Rough figures, taken from calculations and perturbed at random

compound, symmetry, system, method, remark, result
B1 MgO, -, Ga_{Mg}–H_{i} complex, approximate DFT-HSE06, -, "association energy (Fermi energy at the conduction band edge, isolated defects minus complex) 0.05 eV"
3C-GaP, -, N_{P}–N_{P} complex, approximate DFT-HSE06, -, "association energy ((N_{P}–N_{P})′ from N_{P}× + N_{P}× + e⁻, isolated defects minus complex) -0.54 eV"
zinc-blende CdTe, F-43m, Ag_{Cd}–P_{Te} complex, approximate DFT-HSE06, the host may rearrange around Ag_Cd–P_Te(0), "association energy (neutral pair from neutral constituents, isolated defects minus complex) 0.42 eV"
4H-SiC, -, F_{C}–V_{Si} complex, approximate DFT-HSE06, v_Si can rearrange into a lower defect, "association energy ((F_{C}–V_{Si})′′′ from F_{C}× + V_{Si}′′′, isolated defects minus complex) 4.75 eV"
zinc-blende GaAs, -, As_{Ga}–H_{i} complex, approximate DFT-HSE06, -, "association energy ((As_{Ga}–H_{i})′ from As_{Ga}× + H_{i}′, isolated defects minus complex) 1.06 eV"
zinc-blende AlAs, F-43m, Si on Al's site next to a vacancy of Al, approximate DFT-HSE06, Si_Al–v_Al can rearrange into a lower defect; v_Al can rearrange into a lower defect, "association energy (Fermi energy at the conduction band edge, isolated defects minus complex) 1.32 eV"
beta-Ga2O3, C2/m, Al on Ga's site next to Fe on Ga's site, approximate DFT-HSE06, -, "association energy ((Al_{Ga}–Fe_{Ga})′ from Al_{Ga}× + Fe_{Ga}′, isolated defects minus complex) 0.13 eV"
ordered Hf0.5Zr0.5O2, Pc, "Al_{Zr}–N_{O} complex, ordered alloy", approximate DFT-HSE06, the host may rearrange around Al_Zr–N_O(+4); the host may rearrange around N_O(+5); N_O(+5) may not be converged, "association energy ((Al_{Zr}–N_{O})•••• from Al_{Zr}′ + N_{O}•••••, isolated defects minus complex) 3.47 eV"